formula & symmetry & functional & mean LO phonon frequency ω$_{LO}$ [meV] \\
\hline
Al$_{5}$GaTe$_{9}$ & Cm, No. 8 & ML-r²SCAN+rVV10 and r²SCAN & 26 \\
Cd$_{3}$K$_{2}$Te$_{4}$ & C2/c, No. 15 & ML-r²SCAN+rVV10 and r²SCAN & 16 \\
AgAlAs2S6 & C2 & ML-r²SCAN+rVV10 and r²SCAN & 29 \\
GePbS$_{3}$ & C2/m, No. 12 & ML-r²SCAN+rVV10 and r²SCAN & 19 \\
Ca$_{12}$H$_{2}$C$_{5}$S$_{7}$O$_{9}$ & Pmn2$_{1}$, No. 31 & ML-r²SCAN+rVV10 and r²SCAN & 46 \\
BaIr$_{4}$S$_{8}$ & C2/m, No. 12 & ML-DFT (r2SCAN) & 17 \\
B$_{6}$O$_{18}$Sr$_{7}$Ti & R$\bar{3}$, No. 148 & ML-DFT (r2SCAN) & 53 \\
Mg₂BN₂Cl & C2/c, no. 15 & ML-DFT (r2SCAN) & 50 \\
HfO$_{3}$Ra & P2$_{1}$/m, No. 11 & ML-DFT (r2SCAN) & 48 \\
AgOSY & P4/nmm, No. 129 & ML-DFT (r2SCAN) & 37 \\
Al$_{2}$GeI$_{4}$O$_{15}$ & P$\bar{1}$, No. 2 & ML-DFT (r2SCAN) & 64 \\
Cl$_{4}$Cs$_{2}$Yb & I4/mmm, No. 139 & ML-r²SCAN+rVV10 and r²SCAN & 15 \\
La$_{2}$NpO$_{8}$Tl & P2/m, No. 10 & ML-DFT (r2SCAN) & 51 \\
boron sulfide & Cc, No. 9 & ML-DFT (r2SCAN) & 83 \\
RbS$_{2}$Sm & R$\bar{3}$m, No. 166 & ML-DFT (r2SCAN) & 34 \\
BaMg$_{2}$O$_{3}$ & R$\bar{3}$m, No. 166 & ML-DFT (r2SCAN) & 59 \\
ScBiO3 & R3m & ML-DFT (r2SCAN) & 62 \\
NaBiO2 & C2/c & ML-DFT (r2SCAN) & 51 \\
O$_{5}$S$_{2}$Sm$_{2}$Zr$_{2}$ & P1, No. 1 & ML-DFT (r2SCAN) & 62 \\
Li6TaNbS8 & P-4m2 & ML-r²SCAN+rVV10 and r²SCAN & 53 \\
calcium pyroniobate & C2/m, No. 12 & ML-DFT (r2SCAN) & 69 \\
In7GaSb8 & F-43m & ML-r²SCAN+rVV10 and r²SCAN & 23 \\
γ-barium metaphosphate & - & ML-DFT (r2SCAN) & 45 \\
Br$_{5}$CsTl$_{2}$Zn & I4/mcm, No. 140 & ML-r²SCAN+rVV10 and r²SCAN & 13 \\
CaHfS3 & Pnma & ML-DFT (r2SCAN) & 38 \\
arsenic pentoxide & Pbam, No. 55 & ML-DFT (r2SCAN) & 76 \\
Br$_{2}$FLa & P6$_{3}$/mmc, No. 194 & ML-DFT (r2SCAN) & 27 \\
N$_{4}$SiSr$_{4}$ & P2$_{1}$/c, No. 14 & ML-DFT (r2SCAN) & 48 \\
Al$_{2}$Ge$_{2}$O$_{7}$ & P2$_{1}$/c, No. 14 & ML-DFT (r2SCAN) & 78 \\
NO$_{4}$Sc & Pcca, No. 54 & ML-r²SCAN+rVV10 and r²SCAN & 66 \\
Na2ZrF6 & P-3m1 & ML-DFT (r2SCAN) & 46 \\
As$_{2}$MgSr$_{2}$ & Ibam, No. 72 & ML-r²SCAN+rVV10 and r²SCAN & 23 \\